Estimates, from a fitted model

Each compound, then its ML-estimated melting point T_m [K]
LuBr$_{3}$ (lutetium bromide) is 1227
CdSiMoO$_{6}$ is 1297
Ga$_{7}$As$_{6}$P is 1407
LaSbO$_{4}$ (lanthanum orthoantimonate) is 1971
Ga8Ag5 is 568
Al8W3 is 1891
Mg$_{4}$Pr$_{3}$La$_{2}$K$_{9}$H$_{32}$ is 984
Ni$_{2}$F$_{3}$I is 1259